Surrogate-model predictions

A complex of an Al_Ge substitution and titanium on the germanium site in rutile GeO2 was studied in ML-estimated HSE06, where its binding energy (positive if they attract) (Fermi level at the valence band's top) equals 0.07 eV.

A nearest-neighbor pair of a Sc atom occupying a Si site and substitutional B on the Si sublattice in α-quartz SiO2 was studied in surrogate HSE06, where its neutral binding energy equals 1.49 eV.